Estimates for ideal, clean interfaces

Pd(001) deposited on Ta2C(0001) / estimated r2SCAN+rVV10 (remark: this method has passed no lab check, and failed one on pairs that react) / W_sep 5.87 J m-2
Ce(111) deposited on PdSi(011) / estimated r2SCAN+rVV10 (remark: this method has passed no lab check, and failed one on pairs that react) / W_sep 3.17 J m-2
R-3m MoB2(10-14) on P63/mmc Ti(10-11) / estimated r2SCAN+rVV10 / W_sep 5.55 J m-2
P63/mmc CrSb(10-10) on P63/mmc Tm(10-10) / estimated r2SCAN+rVV10 / W_sep 2.59 J m-2
cubic LaCd(100) on hexagonal VP(10-10) / estimated r2SCAN+rVV10 / W_sep 2.5 J m-2
P42/mnm Ti2N(110) on P4/nmm InBi(001) / estimated r2SCAN+rVV10 / W_sep 2.58 J m-2
Pm-3m YZn(110) on Im-3m Li(110) / estimated r2SCAN+rVV10 / W_sep 1.52 J m-2
Fd-3m LiGa(110) on Aea2 Si2CN4(100) / estimated r2SCAN+rVV10 (remark: this method failed a lab check: work of separation) / W_sep 1.32 J m-2
Pm-3m PdCu3(110) on Pnma ScAlO3(001) / estimated r2SCAN+rVV10 (remark: this method failed a lab check: work of separation) / W_sep 1.57 J m-2
tetragonal ZnCN2(100) on high-temperature hexagonal BaAl2O4(0001) / estimated r2SCAN+rVV10 / W_sep 1.42 J m-2
chalcopyrite CuAlTe2(001) on TiO2(112) [I4_1/amd] / estimated r2SCAN+rVV10 / W_sep 0.25 J m-2
tetragonal Sn(100) on tetragonal CuInSe2(110) / estimated r2SCAN+rVV10 (remark: this method failed a lab check: work of separation) / W_sep 0.61 J m-2
orthorhombic Cr3C2(100) on cubic Pd3Sn(100) / estimated r2SCAN+rVV10 / W_sep 4.14 J m-2
face-centered cubic Pb(100) on tetragonal WSi2(101) / estimated r2SCAN+rVV10 / W_sep 1.44 J m-2
tetragonal Pd4S(001) on tetragonal Nb3Si(100) / estimated r2SCAN+rVV10 / W_sep 4.76 J m-2
Pm-3m LaZn(100) on C2/m MnPS3(001) / estimated r2SCAN+rVV10 (remark: this method failed a lab check: work of separation) / W_sep 2.06 J m-2
Pd(111) deposited on Li2CO3(001) / estimated r2SCAN+rVV10 (remark: this method failed a lab check: a work of adhesion's change between two substrates) / W_sep 0.56 J m-2
cubic RbBr(100) on SnSe(010) [Cmcm] / estimated r2SCAN+rVV10 / W_sep 0.24 J m-2
orthorhombic AuSn4(110) on MAX-phase Zr2InN(0001) / estimated r2SCAN+rVV10 / W_sep 3.04 J m-2
cubic LaMg(110) on hexagonal close-packed Os(10-11) / estimated r2SCAN+rVV10 / W_sep 3.74 J m-2
rhombohedral PtTe(0001) on cubic TbHg(111) / estimated r2SCAN+rVV10 / W_sep 2.12 J m-2
Cmcm ZrSi2(001) on Pm-3m Fe4N(100) / estimated r2SCAN+rVV10 / W_sep 3.92 J m-2
orthorhombic CaTi2O4(001) on orthorhombic Hf3AlN(001) / estimated r2SCAN+rVV10 / W_sep 2.5 J m-2
cubic TiIr3(111) on hexagonal YB2(10-11) / estimated r2SCAN+rVV10 / W_sep 4.17 J m-2
tetragonal ZrS(001) on cubic Mo3Ge(111) / estimated r2SCAN+rVV10 / W_sep 2.16 J m-2
Ca(001) deposited on corundum-structured Ga2O3(11−20) / estimated r2SCAN+rVV10 (remark: this method failed a lab check: a work of adhesion's change between two substrates) / W_sep 2.45 J m-2
Fd-3m ZrMo2(100) on Pm-3m CsPbCl3(110) / estimated r2SCAN+rVV10 (remark: this method failed a lab check: work of separation) / W_sep 1.45 J m-2
L12 Ni3Si(110) on cubic ScSe(100) / estimated r2SCAN+rVV10 / W_sep 2.52 J m-2
cubic Pd3Sn(100) on tetragonal Cu2HgSiTe4(001) / estimated r2SCAN+rVV10 (remark: this method failed a lab check: work of separation) / W_sep 1.76 J m-2
tetragonal FePt(001) on tetragonal AlGaAs2(001) [zincblende (100)] / estimated r2SCAN+rVV10 (remark: this method failed a lab check: work of separation) / W_sep 3.12 J m-2
rhombohedral Pd20Te7(11-20) on cubic KBr(110) / estimated r2SCAN+rVV10 (remark: this method failed a lab check: work of separation) / W_sep 0.44 J m-2
Pm-3m TiRu(100) on Im-3m Li(100) / estimated r2SCAN+rVV10 / W_sep 2.56 J m-2